# ML estimates for materials that may not exist

ML-r2SCAN gives Sn3N4 (space group Fd-3m) (at 300 K) an isotopically pure lattice thermal conductivity of 49 W/(m K).
ML-r2SCAN gives Li3 Np1 Rh2 Se6 (space group C2/m) (calculated at 300 K) an isotopically pure lattice thermal conductivity of 2.21 W/(m K).